Properties predicted by machine learning for materials that may not exist

At the ML-r2SCAN with spin–orbit coupling level, monoclinic Br2H8I11 (space group #4) shows a r2SCAN+SOC band gap of 0.78 eV.
At the ML-r2SCAN with spin–orbit coupling level, Sr3SnGe2Se6O24 (space group Cc) shows a r2SCAN+SOC band gap of 3.70 eV.
According to ML-r2SCAN with spin–orbit coupling, monoclinic AcNa3S6Y2 (space group #12) has a r2SCAN+SOC band gap of 2.88 eV.
According to ML-r2SCAN with spin–orbit coupling, monoclinic Ca5MgTe6 (space group #12) has a r2SCAN+SOC band gap of 1.85 eV.
At the ML-r2SCAN with spin–orbit coupling level, monoclinic Li3Mg2PaS6 (space group #12) shows a r2SCAN+SOC band gap of 2.08 eV.
At the ML-r2SCAN with spin–orbit coupling level, tetragonal As2BiO8Sc (space group #119) shows a r2SCAN+SOC band gap of 3.18 eV.
At the ML-r2SCAN with spin–orbit coupling level, monoclinic B10C4N10O8P2Zn3 (space group #15) shows a r2SCAN+SOC band gap of 3.79 eV.
According to ML-r2SCAN with spin–orbit coupling, Sc3Al4InAs8 (space group R3m) has a r2SCAN+SOC band gap of 0.54 eV.
At the ML-r2SCAN with spin–orbit coupling level, NpSc3Ag3S8 (space group P-1) shows a r2SCAN+SOC band gap of 1.06 eV.
At the ML-r2SCAN with spin–orbit coupling level, rhombohedral As2GaGeNa (space group #160) shows a r2SCAN+SOC band gap of 0.56 eV.
According to ML-r2SCAN with spin–orbit coupling, triclinic Ba8La7Mg8Nb8O48Y (space group #2) has a r2SCAN+SOC band gap of 3.58 eV.
At the ML-r2SCAN with spin–orbit coupling level, CaMgSbH (space group P3m1) shows a r2SCAN+SOC band gap of 1.60 eV.
According to ML-r2SCAN with spin–orbit coupling, orthorhombic F12Fr2Ge3K4 (space group #63) has a r2SCAN+SOC band gap of 3.79 eV.
According to ML-r2SCAN with spin–orbit coupling, rhombohedral BiSTeTl (space group #160) has a r2SCAN+SOC band gap of 0.12 eV.
According to ML-r2SCAN with spin–orbit coupling, monoclinic BiCa2O6Sb (space group #12) has a r2SCAN+SOC band gap of 2.29 eV.
According to ML-r2SCAN with spin–orbit coupling, Mg3CdS4 (space group P-43m) has a r2SCAN+SOC band gap of 3.26 eV.
At the ML-r2SCAN with spin–orbit coupling level, orthorhombic AlSbSr2Te5 (space group #36) shows a r2SCAN+SOC band gap of 1.08 eV.
At the ML-r2SCAN with spin–orbit coupling level, rhombohedral Cr4Ga2Ni4O19 (space group #155) shows a r2SCAN+SOC band gap of 1.36 eV.
According to ML-r2SCAN with spin–orbit coupling, orthorhombic Al3H18Li6Re2Tc (space group #45) has a r2SCAN+SOC band gap of 1.64 eV.
According to ML-r2SCAN with spin–orbit coupling, La2ZnSn2O8 (space group P-4m2) has a r2SCAN+SOC band gap of 2.64 eV.
According to ML-r2SCAN with spin–orbit coupling, monoclinic Al3Cs3RbS8Tl (space group #5) has a r2SCAN+SOC band gap of 2.22 eV.
At the ML-r2SCAN with spin–orbit coupling level, tetragonal AsF10O2Rb4Sb (space group #107) shows a r2SCAN+SOC band gap of 3.87 eV.
At the ML-r2SCAN with spin–orbit coupling level, tetragonal CuGaSe4Si (space group #82) shows a r2SCAN+SOC band gap of 1.83 eV.
At the ML-r2SCAN with spin–orbit coupling level, monoclinic B12F12IRb3 (space group #6) shows a r2SCAN+SOC band gap of 3.46 eV.
At the ML-r2SCAN with spin–orbit coupling level, triclinic O15Rb2Si5Ti2 (space group #1) shows a r2SCAN+SOC band gap of 3.90 eV.
According to ML-r2SCAN with spin–orbit coupling, PtC10N2Cu8Cl2F2 (space group P-1) has a r2SCAN+SOC band gap of 0.48 eV.
According to ML-r2SCAN with spin–orbit coupling, tetragonal BrCdCl2Rb (space group #99) has a r2SCAN+SOC band gap of 3.10 eV.
At the ML-r2SCAN with spin–orbit coupling level, monoclinic C4H6N3NaO6 (space group #14) shows a r2SCAN+SOC band gap of 3.91 eV.
At the ML-r2SCAN with spin–orbit coupling level, monoclinic Cl2F2NbORb (space group #5) shows a r2SCAN+SOC band gap of 3.44 eV.
According to ML-r2SCAN with spin–orbit coupling, monoclinic Bi6H4N2O7 (space group #4) has a r2SCAN+SOC band gap of 1.93 eV.
At the ML-r2SCAN with spin–orbit coupling level, SrBaMg2As3 (space group C2/m) shows a r2SCAN+SOC band gap of 0.76 eV.
At the ML-r2SCAN with spin–orbit coupling level, orthorhombic O2SbTl (space group #69) shows a r2SCAN+SOC band gap of 1.29 eV.